These calculated values have been blurred a little, so none is exact

- monoclinic HfO2, S_O-Cu_i complex: approximate HSE06 (remark: the host may rearrange around S_O–Cu_i(+8); S_O–Cu_i(+8) may not be converged; S_O–Cu_i(+7) may not be converged; the host may rearrange around S_O–Cu_i(+7); a level of S_O–Cu_i may be missing) transition level below conduction band (+8/+7) 5.54 eV